Predictions of a model fitted to DFT for known or invented materials (not simulated directly)

ML-DFT-r2SCAN predicts that Al3RhO6 [R-3] has an ε_inf of 4.30.

ML-r2SCAN+U and HSE06 gives Hf7TiO16 [P-1] an ε_inf of 4.49.

ML-DFT-r2SCAN predicts that MgAl2GeN4 [I-42m] has an ε_inf of 4.47.

ML-DFT-HSE06 gives MgMnVF6 [P4_2nm] an ε_inf of 2.21.